## Hf5 Nb1 Rh6 Ta1 (Cmm2, No. 35)
ML-r2SCAN meta-GGA results
lowest volume plasmon energy E$_{p}$: 12.8 eV